Properties predicted by machine learning for real and hypothetical materials (not first-principles results).

[ML-r2SCAN meta-GGA] Zn12In15GaSi2 (space group P-31m), (20-21) surface: E_surf = 0.51 J/m²